non-crystalline Sn$_{0.89}$Si$_{0.11}$O$_2$ by ML-r²SCAN+rVV10 (remark: a learned potential made the glass) => elastic modulus 118 GPa
non-crystalline HfYSiO$_x$N$_y$ (Hf:Y:Si = 79:14:7, O:N = 73:27) by ML-r²SCAN+rVV10 (remark: a learned potential made the glass) => elastic modulus 148 GPa
a-Ca$_{48}$La$_9$Mg$_5$Zr$_{38}$ by ML-r2SCAN (remark: a learned potential made the glass; the modulus is about 15% above a fully relaxed glass's) => elastic modulus 26.3 GPa
non-crystalline As$_{10}$La$_{26}$S$_{42}$Se$_{22}$ by ML-r²SCAN+rVV10 (remark: a learned potential made the glass) => elastic modulus 37.3 GPa
non-crystalline Ga$_{24}$Sb$_{30}$Te$_{46}$ by ML-r²SCAN+rVV10 (remark: a learned potential made the glass) => elastic modulus 28.8 GPa
non-crystalline Nb$_{0.61}$Sn$_{0.2}$Ga$_{0.19}$O$_{2.21}$ by ML-r²SCAN+rVV10 (remark: a learned potential made the glass) => elastic modulus 82 GPa
amorphous N80Nb20 oxide by ML-r²SCAN+rVV10 (remark: a learned potential made the glass) => elastic modulus 42.1 GPa
amorphous La67N33 at 2.607 g/cm³ by ML-r²SCAN+rVV10 (remark: a learned potential made the glass) => elastic modulus 62 GPa